## YCo2Si in Cmcm, orthorhombic
ML-r²SCAN results
transverse sound speed: 3.3 km/s